## Mo2Rh3Pt4 (space group C2/m)
ML-DFT (r2SCAN) results
predicted VBM–CBM gap: 0.00 eV

## WAl2Ge (112) surface (space group I4/mmm)
ML-DFT (r2SCAN) results
work function Φ: 4.46 eV